Estimated by a model fitted to DFT

tetragonal Ba2SnO4(001)/orthorhombic CaCl2(100) was studied in ML-estimated r²SCAN+rVV10, where its interfacial work of separation equals 0.23 J/m².
P63/mmc C(0001) on Fm-3m LiBr(100) was studied in ML-estimated r²SCAN+rVV10 (remark: this method failed a lab check: work of separation), where its interfacial work of separation equals 0.24 J/m².
P63/mmc Ru(10-10) on R-3c InF3(10-14) was studied in ML-estimated r²SCAN+rVV10 (remark: this method failed a lab check: work of separation), where its interfacial work of separation equals 1.47 J/m².
cubic LaSe(100)/hexagonal Ru(0001) was studied in ML-estimated r²SCAN+rVV10, where its interfacial work of separation equals 2.32 J/m².